Output of a DFT surrogate for possibly hypothetical materials (not simulated directly)

formula	space group	system	functional	remark	result
Sr7PtSc16Te16Se16	P2	-	ML-HSEsol	-	estimated energy gap 1.05 eV
HfH2 (101) deposited on SnSe (010) [Cmcm]	-	-	ML-r2SCAN+rVV10 with HSE06 band edges	this method failed a lab check	electron injection barrier -0.13 eV
KSrBiHfO6	F-43m	-	ML-r2SCAN+U	-	estimated energy gap 2.31 eV
Ta24As7C	Pm	-	ML-r2SCAN+rVV10	-	B0 221 GPa
AlGaFe2B4O12	P21/c	-	ML-r2SCAN+U	-	B0 208 GPa
Ta3V18Co5Re10	Cmmm	-	ML-r2SCAN	-	estimated energy gap 0.00 eV
PdPb2 contact on SiGe (110)	-	-	ML-r2SCAN with HSE06 band edges	this method failed a lab check	electron injection barrier 0.79 eV
P-3c1 Mg4Nb2O9(0001) on P2/c InTaO4(010)	-	-	ML-r2SCAN+rVV10 with HSE06 band edges	-	valence band step from InTaO4 to Mg4Nb2O9 0.21 eV
SnTa2O6(11-2) surface	Pc	from the bulk band edges	ML-HSE06	-	ionization potential (IP) 6.94 eV
Zn2Sn3O8	P63mc	-	ML-r2SCAN	without LO-TO splitting	highest optical phonon frequency at Γ 673 1/cm
Si solute in Ni at 550 K	-	-	ML-r2SCAN	-	free energy change per solute atom on segregation from the bulk to grain boundaries -0.41 eV
Sc2BaGa2(310) surface	P4/mbm	-	ML-r2SCAN	-	surface energy 0.86 J/m²
Sc8Al12Hg5Sb20Se5(110) surface	P1	-	ML-r2SCAN	-	ionization potential (IP) 4.97 eV
La4Zr3O12	P1	vacancy on the zirconium sublattice (V_{Zr}), in the growth that favours it most	ML-r2SCAN with HSE06 band edges	further charges may be stable	formation energy with the Fermi level at midgap 1.18 eV
Cu11V6O26	P-1	nitrogen-on-oxygen substitution (N_{O})	ML-r2SCAN with HSE06 band edges	further charges may be stable	charge-state transition level (0/-) referenced to the VBM 1.66 eV
Y2AuSnS5	P-3m1	-	ML-HSE06	-	estimated energy gap 0.00 eV
NbCr/a-HfSiO4 interface	-	-	ML-r2SCAN	a learned potential made the glass; this method failed a lab check	eWF 4.04 eV
CrW2O3	P4/mmm	-	ML-r2SCAN	-	estimated energy gap 0.00 eV
C20H24Cl2N8Np	C2	-	ML-r2SCAN+rVV10	-	average electron effective mass 33 mₑ
junction between Zn0.0625Cd0.9375Se and In0.875Ga0.125As grown on GaSb(001)	-	-	ML-HSE06 with spin–orbit coupling	this method failed a lab check	valence band step from In0.875Ga0.125As to Zn0.0625Cd0.9375Se -0.81 eV
Ca5Si3 on GaN(10-10)	-	-	ML-r2SCAN with HSE06 band edges	this method failed a lab check	electron injection barrier 1.04 eV
CuInF4	P-42c	-	ML-r2SCAN+rVV10	-	estimated energy gap 0.00 eV
lanthanum orthotellurate	P2/c	-	ML-r2SCAN	-	elastic shear modulus 50 GPa
CaRuF6	C2/m	-	ML-HSE06	-	electronic contribution to the dielectric constant 2.19